Estimates, from a fitted model

# ML-estimated elastic constant C13 [gigapascals]; ML-estimated Debye θ [K]; ML-estimated linear thermal expansion coefficient [10⁻⁶ K⁻¹]; ML-estimated highest phonon frequency [wavenumbers]
Mn0.99Mg0.01CS3 | 18.3 290 15 1084
RePO4 | 53 357 8 1098
Cd3Pd2Se7 | 30.3 181 9 247
Si2Sn | 53 387 3.9 451
NaYAlAg2F9 | 47.9 324 20 633
Fe3In | 88 291 14 258
Se0.9S0.1 | 18.1 153 31 366
SrMg3MnS6 | 33.3 346 13 387
Dy2MgGa2P2O12 | 93 502 6.6 1119
Er3Al [P63/mmc] | 35.0 207 12 196
AlP0.92As0.08S4 | 15.8 248 13 614
BaHgBrF3 | 34.7 186 22 413
GeB2Mo5 | 193 484 7.6 554
ErGaCu | 75 303 14 221
MoN2 | 199 745 5.0 962
Mo5Ge0.5Si0.5B2 | 194 494 7.6 576
trigonal BaMg2P2O8 [P-3, #147] | 50 435 11 1165
SrBr0.7Cl0.3F | 37.1 266 24 323
rhombohedral BaNi(CO3)2 [R-3, #148] | 55 398 16 1472
CsTaO3 | 40.1 264 13 640
Ba2Sr | 8.2 120 21 99.2
W5GeB2 | 228 404 6.8 557
LiMgAlN2 | 56 827 11 707
CeP5Rh | 57 429 9 465
Ba3HfB4F22 | 23.0 267 20 1020
Ce2In6Ag2Te10S3 | 22.0 170 12 284
hexagonal TaN0.8992O0.0278 [P-6m2, #187] | 179 538 5.3 622
MnSiSe3 | 11.1 211 12 548